Machine-learning estimates, not calculations

Calculations on I4/mmm WSi2(001) on P42/mnm TiO2(100) with ML-r2SCAN+rVV10 (remark: this method failed a lab check: work of separation) yield a work of separation of 1.73 J/m².
Calculations on Pnnm Pd₂B(110)/I4/mmm KAgO(101) with ML-r2SCAN+rVV10 (remark: this method failed a lab check: work of separation) yield a work of separation of 1.36 J/m².
Calculations on P6/mmm ThNi2(10-11) on Pm-3m Sr3BiN(100) with ML-r2SCAN+rVV10 (remark: this method failed a lab check: work of separation) yield a work of separation of 1.41 J/m².
With ML-r2SCAN+rVV10, we obtain for Cmcm AgCuS(110)/F4̄3m AlP(100) a work of separation of 1.82 J/m².
Calculations on Fm3̄m Ag(111)/Fm3̄m Co₂MnAl(100) with ML-r2SCAN+rVV10 yield a work of separation of 2.77 J/m².
With ML-r2SCAN+rVV10, we obtain for P2₁3 CoSi(111)/Pm3̄m TmIn₃(111) a work of separation of 3.03 J/m².
Calculations on R3̄c Al₂O₃(011̄2)/R3̄c Ga₂O₃(011̄2) with ML-r2SCAN+rVV10 yield a work of separation of 3.77 J/m².
Calculations on P63/mmc Re(0001) on Fm-3m TaN(100) with ML-r2SCAN+rVV10 yield a work of separation of 3.97 J/m².
With ML-r2SCAN+rVV10, we obtain for Pb(111) deposited on PdSi(111) (MnP structure) (remark: this method has passed no lab check, and failed one on pairs that react) a work of separation of 1.38 J/m².
Calculations on Ir(111) deposited on PtSi(111) (MnP structure) with ML-r2SCAN+rVV10 (remark: this method has passed no lab check, and failed one on pairs that react) yield a work of separation of 3.63 J/m².
Calculations on Fm-3m PmPo(100) on R3m NiS(02-21) with ML-r2SCAN+rVV10 yield a work of separation of 1.56 J/m².
Calculations on Pmmn Cu₃Al(001)/R3̄c TeO₃(0001) with ML-r2SCAN+rVV10 (remark: this method failed a lab check: work of separation) yield a work of separation of 4.64 J/m².